Estimated by a model fitted to DFT

beta-Ga2O3, As_O–V_Ga complex by ML-hybrid DFT (HSE06) → complex binding energy (isolated defects minus complex) for (As_O-V_Ga)^{2-} from As_O^{+} + V_Ga^{3-} 2.81 eV
anatase TiO2, P_O–V_Ti complex by estimated hybrid DFT (HSE06) → complex binding energy (isolated defects minus complex) for (P_O-V_Ti)^{5+} from P_O^{5+} + V_Ti^{0} 4.64 eV